| Compound | Symmetry | Case | Functional | Remark | Result |
|---|---|---|---|---|---|
| Lu2Ti4O11 | C2/c | Rh on Ti's site, in the growth that favours it most | ML-r2SCAN with HSE06 band edges | further charges may be stable | formation energy with Fermi level in mid gap 0.80 eV |
| Ni3ZnBeGe5 (nickel zinc beryllium germanide) | Immm, orthorhombic | - | ML-DFT-PBEsol | - | energy of formation -0.17 eV/atom |
| Zr-In compound Zr3In | P63/mmc, hexagonal | - | ML-DFT-r2SCAN | - | shear modulus 46.5 GPa |
| ZrSnGeO6 | P321 | - | ML-r2SCAN+U | - | hole mass 5.5 m_e |
| ordered RuSe1.75S0.25 | P21, monoclinic | - | ML-DFT-r2SCAN | - | electronic permittivity 15.6 |
| V-Ag-Au compound VAg3Au12 | P4/mmm, tetragonal | - | ML-DFT-r2SCAN | - | bulk modulus 141 GPa |
| Cu(001)/LiTaO3(11−20) | - | - | ML-r2SCAN+rVV10 with HSE06 band edges | - | electron barrier 1.25 eV |
| Si0.45Sc0.39Mg0.16Ox glass | - | - | ML-DFT-HSE06 | a learned potential made the glass | predicted gap with tail states 5.53 eV |
| Y6Cu6Si2Ag3Ge | Pnnm | - | ML-DFT-r2SCAN | - | energy of formation -0.48 eV/atom |
| HfSiS–HfSe2 monolayer interface | - | - | ML-r2SCAN+rVV10 | - | unrelaxed work of separation 0.27 J/m² |
| Na3MgMn2O6 | P1 | (001) surface | an ML model of the study of adsorption in HSE06+D4 (starting from r2SCAN's structures) | - | adsorption energy of OH by HSE06+D4 0.20 eV |
| Rh(111)/CaTiO3(100) | - | - | ML-r2SCAN+rVV10 with HSE06 band edges | - | electron barrier 0.44 eV |
| amorphous Si84Ca16 oxynitride with 63% N | - | - | ML-r2SCAN+rVV10 | a learned potential made the glass | formation energy -1.80 eV/atom |
| YbHf2N3 (ytterbium hafnium nitride) | Pnma, orthorhombic | - | ML-DFT-r2SCAN | - | bulk modulus 224 GPa |
| Ta2O5 | Pmmn | - | ML-r2SCANh | - | static permittivity 32.2 |
| Pt(001) on YF3(001) (β-YF3 structure) | - | - | ML-r2SCAN+rVV10 with HSE06 band edges | - | electron barrier 5.38 eV |
| Ru(0001)/La2SiO5(−101) | - | - | ML-r2SCAN+rVV10 | this method failed a lab check | work of separation 1.25 J/m² |
| Re(0001)–Bi2Te3 monolayer interface | - | - | ML-r2SCAN+rVV10 | - | unrelaxed work of separation 1.71 J/m² |
| hexagonal GaS(0001) on a cubic InP(110) substrate | - | - | ML-r2SCAN+rVV10 with HSE06 band edges | - | valence offset (film less substrate) -0.68 eV |
| BiSb2S5 | Imm2, orthorhombic | - | ML-r2SCAN+rVV10 | - | bulk modulus 28.9 GPa |
| BiAl3Te6 (bismuth aluminum telluride) | Cmce, orthorhombic | - | ML-DFT-HSE06 | - | predicted band gap 1.79 eV |
| Ta-Si-O-N glass (cation ratio Ta:Si = 65:35, N/(N+O) = 0.27) | - | - | ML-DFT-HSE06 | a learned potential made the glass | predicted gap with tail states 3.36 eV |
| C32H36O2 | P-1 | - | ML-r2SCAN+rVV10 | - | predicted band gap 3.27 eV |
| Co-Rh compound Co4Rh5 | R-3m, rhombohedral | - | ML-DFT-r2SCAN | - | bulk modulus 230 GPa |
| CaTiSi2O7 | Cmcm, orthorhombic | - | ML-DFT-r2SCAN | - | electronic permittivity by r2SCAN 3.10 |
| Ca10(PO4)6Te | P-3, trigonal | - | ML-DFT-r2SCAN | - | static permittivity 12.7 |
| Li2PrAlO4 (lithium praseodymium aluminum oxide) | I-42m, tetragonal | - | ML-DFT-r2SCAN | - | hole mass 2.06 m_e |
| RbNa3SnO5 (rubidium sodium tin oxide) | C2/m, monoclinic | - | ML-DFT-r2SCAN | - | hole mass 6.9 m_e |
| amorphous Al65Si23Ca12 oxide | - | - | ML-DFT-HSE06 | a learned potential made the glass | predicted gap with tail states 5.36 eV |
| Ge–As–Sb–Se–S glass (10 at.% Ge, 29 at.% As, 9 at.% Sb, 35 at.% Se and 17 at.% S) | - | - | ML-r2SCAN+D3 | a learned potential made the glass | formation energy -0.09 eV/atom |
| Fe(110)/C49-structured TiSi2(010) | - | - | ML-r2SCAN+rVV10 | this method failed a lab check | work of separation 3.92 J/m² |
| monoclinic Pd5B2(100)/tetragonal SnO(001) stack | - | - | ML-r2SCAN+rVV10 with HSE06 band edges | this method failed a lab check | electron barrier -0.14 eV |